Surrogate-model predictions

At the estimated HSE06 level, P replacing a C atom paired with the C vacancy in 4H-SiC (P63mc) (remark: shallow levels aren't counted) shows an energy of the +3/+1 transition above the valence band top of 1.09 eV.
According to estimated HSE06, a single W atom replacing Hf and Ca occupying one Hf site side by side in Hf0.5Zr0.5O2 in hafnia's polar orthorhombic form, with Hf and Zr in alternate (001) planes (remark: shallow levels aren't counted) has a location of ε(0/-1) above the valence band edge of 3.43 eV.
According to estimated HSE06, Mn at an interstitial site and Si occupying one Zr site on neighbouring sites in monoclinic ZrO2 (P21/c) (remark: shallow levels aren't counted) has a position of the +1/0 level above the VBM of 3.68 eV.
At the estimated HSE06 level, the nearest-neighbour pair of a single Li atom replacing Al and the Zn_Al substitutional defect in α-Al2O3 (remark: shallow levels aren't counted) shows a 0/-1 thermodynamic level (from VBM) of 1.17 eV.
According to ML-HSE06, Ba on Hf's site next to Si on O's site in monoclinic HfO2 (remark: shallow levels aren't counted) has a transition level above valence band (+6/+4) of 0.65 eV.
At the ML-HSE06 level, As on La's site next to Ni on La's site in hexagonal La2O3 (P-3m1) (remark: shallow levels aren't counted) shows a transition level above valence band (-5/-7) of 4.81 eV.